Cu3Au(111) on top of zircon-type ZrSiO4(100) / ML-r2SCAN+rVV10 with HSE06 band edges / electron barrier: 2.11 eV
NiAl(110) on top of rock salt-type CaO(001) / ML-r2SCAN+rVV10 with HSE06 band edges / electron barrier: 2.33 eV
Bi(0001) on top of rhombohedral trifluoride-type AlF3(01−12) / ML-r2SCAN+rVV10 with HSE06 band edges / electron barrier: 1.71 eV
Mo(110) on top of orthorhombic perovskite-type LaInO3(100) / ML-r2SCAN+rVV10 with HSE06 band edges / electron barrier: 0.76 eV
Pb(001) on HfSiO4(101) (zircon structure) / ML-r2SCAN+rVV10 with HSE06 band edges / electron barrier: 3.62 eV
Bi(0001) on top of scheelite-type LiYF4(101) / ML-r2SCAN+rVV10 with HSE06 band edges / electron barrier: 4.20 eV
Tl(0001) on top of HfO2(100) (polar orthorhombic hafnia type) / ML-r2SCAN+rVV10 with HSE06 band edges / electron barrier: 1.46 eV
Sb(0001) on top of fluorite-type CaF2(111) / ML-r2SCAN+rVV10 with HSE06 band edges / electron barrier: 4.31 eV
Pd(001) on top of Li-terminated γ-LiAlO2-type LiAlO2(101) / ML-r2SCAN+rVV10 with HSE06 band edges / electron barrier: 3.20 eV
Pd(001) on LiGaO2(100) (β-NaFeO2 structure) / ML-r2SCAN+rVV10 with HSE06 band edges / electron barrier: 2.24 eV
CuPd(110) on top of paratellurite-type TeO2(100) / ML-r2SCAN+rVV10 with HSE06 band edges / electron barrier: 1.93 eV
Ca(001) on top of M′-fergusonite-type YTaO4(010) / ML-r2SCAN+rVV10 with HSE06 band edges / electron barrier: 0.65 eV